* Al8 Cu10 Ir4 Mg1 (space group R3m): ML-r²SCAN bare intraband plasma frequency ħω_p 4.38 eV
* Au5 Na1 (space group P6/mmm): ML-r²SCAN bare intraband plasma frequency ħω_p 6.46 eV
* Al6 Ti7 (space group R$\bar{3}$m): ML-r²SCAN bare intraband plasma frequency ħω_p 2.11 eV
* Y10Co4SiSn (space group P4/nbm): ML-r²SCAN bare intraband plasma frequency ħω_p 1.47 eV
* In4 Mg3 Zr1 (space group I4/mmm): ML-r²SCAN bare intraband plasma frequency ħω_p 4.80 eV
* Bi2 Ge2 Mg5 (space group Cmce): ML-r²SCAN bare intraband plasma frequency ħω_p 3.50 eV
* C1 Co1 F1 Se2 (space group P4/mmm): ML-r²SCAN bare intraband plasma frequency ħω_p 2.89 eV
* Pd2 Sn2 Zr5 (space group Cmce): ML-r²SCAN bare intraband plasma frequency ħω_p 2.26 eV
* IPd2Al3 (space group Fmm2): ML-r²SCAN bare intraband plasma frequency ħω_p 3.13 eV
* N1 Ti1 Zr3 (space group Pm$\bar{3}$m): ML-r²SCAN bare intraband plasma frequency ħω_p 3.21 eV
* Dy2 Ge2 Ni1 Rh1 (space group P$\bar{4}$m2): ML-r²SCAN bare intraband plasma frequency ħω_p 3.27 eV
* Ga1 Pt1 Y1 (space group P$\bar{6}$2m): ML-r²SCAN bare intraband plasma frequency ħω_p 4.09 eV